RbLiF$_{6}$ in R-3, #148
functional: ML-r2SCAN+U
effective mass of electrons: 8.6 m₀

amorphous S36Sr26Sc20Al18 oxide
functional: an ML model of a learned potential
volumetric mass density: 3.52 g/cm³

La$_{2}$P$_{3}$N$_{7}$ in P-42$_{1}$m, #113
functional: ML-DFT-r2SCAN
effective mass of electrons: 1.28 m₀

BaRhAl$_{4}$Si$_{2}$ in P4/mmm, #123
functional: ML-DFT-r2SCAN
incompressibility: 88 GPa

zinc pyrovanadate(111) in C2/m, #12
functional: ML-r2SCAN+rVV10
surface energy per unit area: 0.78 J/m^2

BaAl$_{2}$Ge$_{2}$O$_{8}$ feldspar, point defect As$_\text{Ge}$
functional: ML-DFT-HSE06
remark: further charges may be stable
donor level (0/+1) above E$_{v}$: 4.12 eV

barium selenite in P2$_{1}$/c, #14
functional: ML-DFT-r2SCAN
incompressibility: 44.6 GPa

Pm-3m HfIr3(100) on Pm-3m BaZrO3(100)
functional: ML-r2SCAN+rVV10
remark: this method failed a lab check
work of separation W$_{sep}$: 2.59 J/m^2